Estimates, from a fitted model

For each compound: ML-estimated band gap [electronvolts]; ML-estimated thermal conductivity λ [W/(cm K)]; ML-estimated volume per atom [Å³]; ML-estimated bulk modulus [GPa]; ML-estimated melting temperature T_m [kelvin]
NaZr0.12Al2.88Se5 is 3.1, 0.0150, 25.7, 26, 1168
Al0.95Ga0.05As0.8Sb0.2 is 1.8, 0.137, 23.9, 70, 1584
K0.2Rb0.8Ti2BiO6 is 3.3, 0.0156, 13.11, 90, 1394
Ag2BeTiS4 is 1.9, 0.0091, 19.57, 63, 1209
Cs2GeBr6 is 2.4, 0.0053, 34.2, 12, 761
Pd0.9O0.1S (P4_2/m) is 0.9, 0.061, 17.11, 110, 1179
RuS0.95Sb0.95 is 1.0, 0.099, 18.08, 130, 1537
Sr3B2As4 is 1.4, 0.0267, 25.8, 40, 1377
Ba2InFe2SbTe7 is 0.52, 0.0056, 32.7, 30, 1131
SiTeO is 2.9, 0.0442, 24.9, 18, 932
Sr3.7Dy0.3Sb3 is 0.9, 0.0081, 34.6, 39, 1698
PbTe0.33O0.22Se0.35S0.1 is 0.48, 0.0061, 27.9, 45, 1083
As5S6 is 2.5, 0.0184, 25.1, 10, 564
Zn2GaCuSe4 (F-43m) is 1.8, 0.0474, 22.2, 65, 1464
PbNa4C6O6Br4N6 is 3.6, 0.0132, 18.65, 17, 595
BaAg2SiS4 is 2.4, 0.0054, 22.8, 50, 1276
Nd0.88Co1.12O2.28N0.66 is 1.5, 0.0281, 12.52, 120, 1582
ErCr0.8In0.2O3 is 3.2, 0.0268, 11.20, 200, 2417
MoBr4 is 1.1, 0.0177, 28.6, 14, 592
TiSbOs2 is 0.55, 0.172, 15.56, 230, 2129
Pr0.04Nd1.96ScVO7 is 2.9, 0.0164, 13.34, 130, 1953
DySO4·H2O is 6.7, 0.0175, 10.66, 70, 1021
TiSn2S0.24O3.76 is 1.5, 0.0161, 15.96, 54, 1151
CsPbI0.37Br2.63 is 2.3, 0.00243, 39.5, 15, 814